amorphous Fe70P19Zr7Ta4
functional: ML-DFT-r2SCAN
remark: a learned potential made the glass; the modulus is about 15% above a fully relaxed glass's
elastic modulus: 144 GPa

amorphous 48.8PbO-34.9TiO2-8.7La2O3-7.6Bi2O3 (mol%)
functional: ML-r2SCAN+rVV10
remark: a learned potential made the glass
elastic modulus: 47.4 GPa

amorphous 31.6La2O3-63.2HfO2-5.3PbO (mol%)
functional: ML-r2SCAN+rVV10
remark: a learned potential made the glass
elastic modulus: 100 GPa

amorphous Fe58Co22B20
functional: ML-DFT-r2SCAN
remark: a learned potential made the glass; the modulus is about 15% above a fully relaxed glass's
elastic modulus: 177 GPa